Provenance: each value below was estimated by a machine-learned model emulating the named method, and none was calculated or measured. Some random noise has been added.

The relaxed separation energy per unit area for the Rh (111)/ZrO2 (-111) (baddeleyite structure) stack with 5.3 atoms of Al per square nanometre between the layers (remark: not checked against measurements), according to surrogate r²SCAN, is 0.9 J m⁻².
In this work, the best-site segregation energy (interface minus semiconductor interior) for an extra W atom between lattice sites at the interface of Yb3Ge5 on Si (111) (remark: an idealized interface) at the surrogate r²SCAN level is -1.03 eV.
For the S_Si-B_Si complex in silicon-I, the pairing energy (neutral pair from neutral constituents, positive means attraction) at the surrogate HSE level of theory is about 1.56 eV.
For interstitial Al next to interstitial H in rhombohedral LaAlO3 (R-3c), surrogate HSE gives the binding energy of the complex (positive means attraction) for neutral defects as about 1.1 eV.
